Read every value below as a machine-learned estimate of what the stated method would give, not as a calculation or measurement. Some random noise has been added.

Note on SrO-terminated SrTiO3(001) (cubic perovskite type) coated with W(110), with 4.9e14 atoms/cm² of S at the boundary (remark: not checked against measurements): interfacial work of separation (both surfaces relaxed, impurity retained by the one that binds it more strongly) with ML-DFT (r2SCAN) is 0.2 J/m².
We report the ML-DFT (r2SCAN) relaxed interfacial work of separation for NbO(110) (niobium monoxide type) coated with Nb(110), with O at 3/4 monolayer coverage at the boundary (remark: not checked against measurements) as 2.13 J/m².
The predicted relaxed separation work (lower of the values for leaving the impurity on the film or on the substrate) for B-terminated ReB2(0001) (rhenium diboride type) covered first with 0.57 ML of F and then with Pt(111) (remark: not checked against measurements), using ML-DFT (r2SCAN), is 0.54 J/m².
ML-r²SCAN+rVV10 | an interface holding P at 12.8 atoms per nm² between TiN(001) and Al-terminated V2AlC(0001) (211 MAX type) (remark: this method has passed no lab check, and failed one on pairs that react) | work of adhesion (energy per area to part the interface into relaxed surfaces, leaving the impurity where the energy is lower) | about 1.8 J/m²
Estimated film-substrate work of separation (including relaxation, with the impurity remaining on the surface where it is more stable) for Ta(110) deposited over S at 0.83 monolayer coverage on MoSi2(001) (molybdenum disilicide type) (remark: not checked against measurements) (ML-DFT (r2SCAN)): about 0.8 J/m².
If ML-r²SCAN+rVV10 is used for a layer of Cu3Au(111) on a substrate of TiO2(110) (rutile structure) with 11.5 atoms/nm² of C sandwiched between them (remark: this method failed a lab check: a work of adhesion's change between two substrates), the resulting work of separation after relaxation is 0.7 J/m².
Applied to Sn(100) on LiTaO3(10-10) (lithium niobate type) with 7.8e14 atoms/cm² of B trapped beneath the film (remark: this method failed a lab check: a work of adhesion's change between two substrates), ML-r²SCAN+rVV10 gives the work of separation after relaxation as 0.9 J/m².
The ML-r²SCAN+rVV10 result for the relaxed work of separation of an overlayer of Rh(111) on Ti-terminated Ti3SiC2(0001) (312 MAX type) with a sheet density of 3.5e14 C atoms per cm² at the buried interface (remark: this method has passed no lab check, and failed one on pairs that react) is about 6.0 J/m².
Checked the ML-DFT (r2SCAN) work of separation for the Ni(001)/TiO2-terminated SrTiO3(001) (cubic perovskite type) boundary decorated with 1.3e15 C atoms per square centimetre (remark: not checked against measurements) and got 0.64 J/m².
The table lists the ML-r²SCAN+rVV10 impurity-modified work of separation for Ru(0001) on Ta2O5(100) (B-type pentoxide type) with N at 0.38 monolayer coverage where the two meet (remark: this method failed a lab check: a work of adhesion's change between two substrates) as 1.1 J/m².
We consider a film of Cu(111) on MgF2(110) (rutile type) with an amount of S equivalent to 0.55 ML at the interface (remark: not checked against measurements), for which the ML-DFT (r2SCAN) relaxed separation energy per unit area is 0.05 J/m².
The short answer is that the ML-r²SCAN+rVV10 relaxed film-substrate work of separation for a layer of TiAl(101) on a substrate of HfO2(101) (tetragonal zirconia structure) with Cl at 0.79 monolayer coverage sandwiched between them (remark: this method failed a lab check: a work of adhesion's change between two substrates) is about 1.2 J/m².
For Ni(111) deposited over 0.13 ML of Cl on ZrO2(001) (tetragonal zirconia structure) (remark: not checked against measurements), ML-DFT (r2SCAN) gives the relaxed separation work (lower of the values for leaving the impurity on the film or on the substrate) as 0.33 J/m².
Entry for the Ru(0001)/ZrC(110) (rock salt type) interface with 12.8 atoms of Zr per square nanometre (remark: not checked against measurements): ML-DFT (r2SCAN) interfacial work of separation = 4.2 J/m².
For the relaxed separation work of the Pt(111)/MgO(110) (rock salt type) interface after the addition of a sheet density of 1.1e15 Si atoms per cm² (remark: this method failed a lab check: a work of adhesion's change between two substrates), ML-r²SCAN+rVV10 yields about 1.00 J/m².
For reference, the ML-DFT (r2SCAN) relaxed separation work (lower of the values for leaving the impurity on the film or on the substrate) for an overlayer of Ru(0001) on PbO(001) (litharge type) with 0.87 ML of S at the buried interface (remark: not checked against measurements) is 0.00 J/m².
